# Approximate values from a learned model for materials that may not exist (not first-principles results)

ML-r2SCAN+rVV10 with HSE06 band edges run on Tl(0001) on Sr-ended SrZrO3(101) (orthorhombic perovskite structure) finished: electron barrier = 2.11 eV
ML-DFT-r2SCAN run on Sr2V5O9 (space group P4/mmm) finished: plasma frequency = 1.85 eV
ML-DFT-r2SCAN run on (10-10)-oriented Y2CSe surface (space group R-3m) finished: surface energy = 1.20 J/m²
ML-DFT-r2SCAN run on non-crystalline (Y2O3)0.5(Sc2O3)0.286(SiO2)0.214 (remark: a learned potential made the glass) finished: estimated gap with tail states = 4.18 eV